| compound | space group | method | phonon-limited resistivity at 300 K [μΩ cm] |
|---|---|---|---|
| Nd3Mg4Sn2Ge2 | Immm, #71 | ML-PBEsol | 47 |
| NaZn2Si2Ru6 | C2/m, #12 | ML-PBEsol with spin–orbit coupling | 52 |
| V9Bi2Sb4S6 | Im-3m, #229 | ML-PBEsol with spin–orbit coupling | 146 |
| Ba5LaPt4 | C2/m, #12 | ML-r2SCAN | 45.7 |
| Tb3YRe6Pd3 | Pm-3m, #221 | ML-PBEsol | 50 |
| ScZn3Cu2Au6 | Cmmm, #65 | ML-r2SCAN | 15.7 |
| FeTi6O4 | I-42m, #121 | ML-r2SCAN | 122 |
| La6Hf5Al4Si7 | P21212 | ML-r2SCAN | 109 |